# Values estimated by a neural network for possibly hypothetical materials

[ML-r²SCAN] non-crystalline Sb₆₃Se₃₇ (remark: a learned potential made the glass): static dielectric constant = 39.8
[ML-r2SCAN with HSE06 band edges] LaOs₂ contact to Si (110), with As segregated at the interface (remark: this method failed a lab check): Schottky barrier height for electrons = 0.39 eV
[ML-HSE06] K₄MgSb₂ [R3̄m, rhombohedral]: predicted E_gap = 1.32 eV
[an ML model of a learned potential] non-crystalline Ge₁₆As₂₄S₆₀: density (d) = 2.79 g/cm3
[ML-HSE06] LaSc₃Bi₃SbS₈ [P2₁/c, monoclinic], native Sb interstitial (remark: further charges may be stable): E(0/+1) - E_VBM = 0.60 eV
[ML-r2SCAN+rVV10] Ni2N3O3F7 [P21], (102) surface: surface energy σ = 0.42 J/m^2
[ML-r²SCAN] Rb₆ZnSi₂ [C2/m, monoclinic]: G = 4.62 GPa
[ML-r2SCAN+rVV10 with HSE06 band edges] cubic Ir (111)/tetragonal Si₃Ge (110) [diamond structure (100)] contact (remark: this method failed a lab check): Schottky barrier height for electrons = 0.42 eV
[ML-r2SCAN+rVV10] non-crystalline Si₀.₅₁Ca₀.₃₆Mg₀.₁₃O₀.₈₈₅N₀.₄₁₇ (remark: a learned potential made the glass): E_form = -2.54 eV per atom
[ML-r2SCAN+rVV10] a-In₆₆Ge₃₄ (remark: a learned potential made the glass): mass per unit volume = 6.43 g/cm3
[ML-r²SCAN] Si₃Pt₂Zn₃(001) [Cmcm, orthorhombic]: E_vac − EF = 4.50 eV
[ML-optB86b-vdW] La3Sc2Se2S3F35 [R3]: E_f = -2.79 eV per atom